# Properties predicted by machine learning (not calculations)

tetragonal Sc₅SiSe₅ (space group P-4c2, No. 116) by ML-DFT-r2SCAN → predicted band gap 0.00 eV
tetragonal Ag₂₂Cd₁₇S₈ (silver cadmium sulfide) (space group P-4m2, No. 115) by ML-r2SCAN+rVV10 → predicted band gap 0.00 eV
orthorhombic Zn₂MnO₃ (zinc manganese oxide) (space group Pmc2₁, No. 26) by ML-DFT-r2SCAN → predicted band gap 0.50 eV
monoclinic Sc₂Pt₂Ge (scandium platinum germanide) (space group C2/c, No. 15) by ML-r2SCAN+rVV10 → predicted band gap 0.00 eV
orthorhombic MgCa₂(AsO₄)₂ (space group Cmcm, No. 63) by ML-DFT-r2SCAN → predicted band gap 4.35 eV
tetragonal Fe-Co-Pt compound FeCo₂Pt₂ (space group I4/mmm, No. 139) by ML-DFT-r2SCAN → predicted band gap 0.00 eV
Ba2Po2Pd3Au3 (space group Cmcm) by ML-DFT-r2SCAN → predicted band gap 0.00 eV
Zn9Fe18Ag3Sn2Pd3 (space group P4/mmm) by ML-DFT-r2SCAN → predicted band gap 0.00 eV
orthorhombic Y-Ni-Ir-Pt compound Y₃Ni₅IrPt (space group Cmcm, No. 63) by ML-DFT-r2SCAN → predicted band gap 0.00 eV
tetragonal ThSiN (space group P4/nmm, No. 129) by ML-DFT-r2SCAN → predicted band gap 0.00 eV
trigonal Rb₃ScPa₂Te₆ (rubidium scandium protactinium telluride) (space group P-3m1, No. 164) by ML-r2SCAN+rVV10 → predicted band gap 0.00 eV
monoclinic LaGa₂ScO₆ (lanthanum gallium scandium oxide) (space group P2₁/c, No. 14) by ML-DFT-r2SCAN → predicted band gap 4.20 eV